ML estimates for real and hypothetical materials (not simulated directly):

When Hf2Nb3S2 [No. 139] is calculated with ML-r²SCAN, the plasma frequency is 4.05 eV.

When AuTiZnIn [No. 99] is calculated with ML-r²SCAN, the plasma frequency is 4.07 eV.

When MnCo4Ru2B5 [No. 164] is calculated with ML-r²SCAN, the plasma frequency is 3.12 eV.

We ran ML-r²SCAN on VFeZnSi [No. 216] and found that its plasma frequency is 3.50 eV.